Machine-learning estimates, not calculations

Within ML-r2SCAN meta-GGA, Lu hopping between interstitial positions in Si (space group Fd-3m, #227) (diamond-cubic, triply positive) is found to have a migration barrier of 1.44 eV.

Within ML-HSE06 hybrid DFT, an O interstitial adjacent to Sr at a substitutional site in diamond-cubic Ge is found to have a binding energy for neutral defects (energy released on pairing) of 0.96 eV.

Nb migration by the vacancy mechanism in ZnS (space group F-43m) (zinc-blende, on Zn's site, paired with a vacancy of Zn, charge -1) was studied in estimated HSE06 hybrid DFT, where its migration barrier equals 1.65 eV.

Within surrogate r2SCAN meta-GGA, N-vacancy-assisted migration of N-site C in Si3N4 (space group P63/m, #176) (β-phase, doubly positive) is found to have a migration barrier of 4.04 eV.